Surrogate-model predictions

F-43m GaSb(100) on Fmmm Cs2P3(111) by ML-estimated r2SCAN+rVV10 → W_sep 0.48 J m-2
P63/mmc RhTe(10-10) on P63/m Nb3Se4(10-10) by ML-estimated r2SCAN+rVV10 → W_sep 1.03 J m-2
Cu(100)/CrB₄(100) stack by ML-estimated r2SCAN+rVV10 → W_sep 3.52 J m-2
NdZn(100)/YB₂(10-11) stack by ML-estimated r2SCAN+rVV10 → W_sep 2.41 J m-2
Cr₅B₃(101)/MgAu(110) stack by ML-estimated r2SCAN+rVV10 → W_sep 2.81 J m-2
YSi(010)/Pd₄Se(110) stack by ML-estimated r2SCAN+rVV10 → W_sep 3.89 J m-2
TaO₂(100)/hexagonal Si₃N₄(10-10) stack by ML-estimated r2SCAN+rVV10 (remark: this method failed a lab check: work of separation) → W_sep 1.69 J m-2
Cmcm Pd3Te2(021) on Pm-3m PaIr3(100) by ML-estimated r2SCAN+rVV10 → W_sep 2.84 J m-2
Y₂BiO₂(101)/YB₂(10-11) stack by ML-estimated r2SCAN+rVV10 → W_sep 1.45 J m-2
P4/mmm NbIr(101) on Fm-3m NaBr(100) by ML-estimated r2SCAN+rVV10 (remark: this method failed a lab check: work of separation) → W_sep 0.56 J m-2
Ta(111)/Sr₂NI(0001) stack by ML-estimated r2SCAN+rVV10 (remark: this method failed a lab check: work of separation) → W_sep 0.64 J m-2
Pd(001) on HfN(001) (rock salt structure) by ML-estimated r2SCAN+rVV10 (remark: this method has passed no lab check, and failed one on pairs that react) → W_sep 4.04 J m-2
CuSe₂(010)/Nb₅Ge₃(110) stack by ML-estimated r2SCAN+rVV10 → W_sep 3.35 J m-2
Pnma Fe3C(110) on C2/m TiO(001) by ML-estimated r2SCAN+rVV10 → W_sep 2.74 J m-2
Y₂C(0001)/Pd₂Si(10-10) stack by ML-estimated r2SCAN+rVV10 → W_sep 3.55 J m-2
Ba₃W₂O₉(11-20)/RuAs₂(010) stack by ML-estimated r2SCAN+rVV10 → W_sep 0.36 J m-2
YSi(001)/MnPt(110) stack by ML-estimated r2SCAN+rVV10 → W_sep 2.84 J m-2
BiOI(001)/Sb₂Se₃(101) stack by ML-estimated r2SCAN+rVV10 → W_sep 0.17 J m-2
Pnma ZrPtGe(001) on P4/mmm FePt(101) by ML-estimated r2SCAN+rVV10 → W_sep 3.41 J m-2
rhombohedral LaAlO₃(10-14)/Cs₂SnCl₆(110) stack by ML-estimated r2SCAN+rVV10 → W_sep 0.26 J m-2
ZrGe₂(010)/Ti(10-10) stack by ML-estimated r2SCAN+rVV10 → W_sep 4.14 J m-2
TiSb₂(101)/In(101) stack by ML-estimated r2SCAN+rVV10 → W_sep 1.17 J m-2
NbSi₂(10-10)/Ta(100) stack by ML-estimated r2SCAN+rVV10 → W_sep 4.52 J m-2
Fm-3m YP(100) on P42/mnm CoGa3(100) by ML-estimated r2SCAN+rVV10 → W_sep 1.31 J m-2